Estimates, from a fitted model

# ML-estimated lattice parameter a [ångströms]; ML-estimated Young's modulus [GPa]; ML-estimated Debye temperature θ_D [kelvin]; ML-estimated shear modulus [GPa]; ML-estimated volume per atom [Å³]
P-3m1 Ta2Sr3CuO9 | 5.16 181 386 70 12.74
R-3m Li2NaIn3F12 | 5.43 69 351 26.9 11.94
P4/mmm CsSr2Nb3S10 | 5.95 55 242 21.8 24.6
P-62m Gd0.12Y0.88PtMg | 8.0 79 218 29.2 21.2
R-3m B3.98TiGe0.02 | 5.53 476 1135 205 8.22
R-3c BPbO3 | 6.02 85 305 33.6 12.67
Ca3Rh2Ge3O12 garnet | 11.6 185 532 73 11.70
I4/mmm NdGa2Te2 | 4.63 73 216 28.3 26.5